ML estimates

ML-r2SCAN+rVV10 predicts that a neutral vacancy on the sulfur sublattice in AlGe2S in P-3m1, #164 (S-rich growth conditions) has a ΔE_f of 4.5 eV.

ML-DFT (r2SCAN) gives the a-Al2O3/largely disordered AlPt interface, interfacial oxygen 4.5 nm⁻² (remark: a learned potential made the glass; this method failed a lab check) an effective workfunction Φ_eff of 4.6 eV.

ML-r2SCAN and r2SCAN+rVV10 gives Gd3CuSiS7 in P63, #173 a clamped-ion dielectric permittivity ε(∞) of 6.9.

an ML model of the study of a defect (r2SCAN, against HSE06's band edges) gives Br on S's site in Mg2ZnS3 in Cc (remark: further charges may be stable) a defect formation enthalpy at mid-gap E_F under the growth conditions most favourable to the defect of 0.2 eV.

ML-DFT (r2SCAN) gives the a-SiO2/a-HfO2 heterostructure with a ternary oxide interlayer of 50 cation% In and 50 cation% Sn (remark: a learned potential made the glass; this method failed a lab check; the HfO2 is largely crystalline) a ΔV_th of -0.08 V.

ML-r2SCAN with HSE06's shift gives a-Al2O3-GeO2-SiO2 (27.9 mol% GeO2 and 25 mol% SiO2, balance Al2O3) (remark: a learned potential made the glass; this method failed a lab check) an estimated Tauc gap of 5.0 eV.

ML-DD-RSH-CAM with spin-orbit coupling gives Er2SnS5 in Imm2 (remark: 4f levels left out) an estimated band-gap energy of 2.8 eV.

ML-r2SCAN+rVV10 with HSE06 band edges gives the In(001)/ZrNCl monolayer contact (remark: this method failed a lab check) an n-type Schottky barrier height of 0.2 eV.

ML-DFT (r2SCAN) predicts that V3Si on Cd2SeTe(110) has a specific interface energy γ_i of 1.1 J/m².

ML-hybrid DFT (HSE06) predicts that Se on Hg's site in CaHgSe2 in P3m1 (remark: further charges may be stable) has a donor level (+/0) above E_v of 0.4 eV.

ML-DFT (r2SCAN) predicts that Ca3YGe8Au2 in I4/mmm, #139 has a Drude plasma energy ħΩ_p of 3.6 eV.

ML-DFT (r2SCAN) gives amorphous Si60Sc30Ta10 oxide (remark: a learned potential made the glass) a form. energy of -3.1 eV per atom.

ML-r2SCAN+U predicts that AgNbO4 in Fmmm (at 300 K) has an isotopically pure lattice thermal conductivity of 8 W/(m·K).

ML-r2SCAN+rVV10 gives a-PbO-TeO2-WO3-Nb2O5 (23.4 mol% TeO2, 12.8 mol% WO3 and 6.4 mol% Nb2O5, balance PbO) (remark: a learned potential made the glass) a mass density ρ_m of 7.1 g/cm³.

ML-r2SCAN+rVV10 gives a-ZnO-SiO2-Ga2O3 (31.5 mol% SiO2 and 8.7 mol% Ga2O3, balance ZnO) (remark: a learned potential made the glass) an energy of formation from the elements of -2.2 eV per atom.

ML-DFT (r2SCAN) predicts that Mg2Ni6C in Fm-3m, #225 has an average linear thermal expansion coefficient at 300 K of 11 ×10⁻⁶ K⁻¹.

ML-DFT (r2SCAN) predicts that schafarzikite-type MgSb2O4(100) surface has an E_vac − E_VBM of 6.3 eV.

ML-r2SCAN+rVV10 gives a-Se45Sb20As19P16 (remark: a learned potential made the glass) a mass density ρ_m of 4.6 g/cm³.

ML-DFT (r2SCAN) gives K3InS3 in C2/m, #12 a total (electronic + ionic) dielectric constant of 8.

ML-r2SCAN+rVV10 gives Cd(0001) on a CdF2(111) substrate (remark: this method failed a lab check) an interface separation energy of 0.6 J/m².

ML-hybrid DFT (HSE06) predicts that Fr2ICl in R-3m has a clamped-ion dielectric permittivity ε(∞) of 2.6.

ML-hybrid DFT (HSE06) gives a vacancy on the oxygen sublattice in Ge(TeO3)2 in Pa-3, #205 (remark: further charges may be stable) a donor level (+/0) above E_v of 2.5 eV.

ML-r2SCAN+rVV10 predicts that the TiC(100)/HfSe2 monolayer contact has an unrelaxed W_sep of 0.5 J/m².

ML-DFT (r2SCAN) gives RaSc2ZrO6 in P4/nbm a shear modulus μ of 79 GPa.